Machine-learning estimates, not calculations

| crystal | space group | system | method | remark | result |
|---|---|---|---|---|---|
| monoclinic HfO<sub>2</sub> | P2<sub>1</sub>/c, #14 | Fe on the Hf site neighboring N on the O site | ML-estimated DFT-HSE06 | - | pair binding energy (neutral pair from neutral constituents, positive if bound) 1.63 eV |
| 2H-WSe<sub>2</sub> | P6<sub>3</sub>/mmc, #194 | H interstitial neighboring a N interstitial | surrogate DFT-HSE06 | shallow levels aren't counted | (2+/0) defect level below the bottom of the conduction band 1.44 eV |
| tetragonal TiSrO<sub>3</sub> | I4/mcm, #140 | P on the O site neighboring a Ti vacancy | surrogate DFT-HSE06 | - | pair binding energy (Fermi level at the host's own trapped hole's level, positive if bound) 1.25 eV |
| YOF | R-3m, #166 | diffusion of interstitial Ti, rhombohedral, charge state +4 | surrogate DFT-r2SCAN | - | migration barrier 1.94 eV |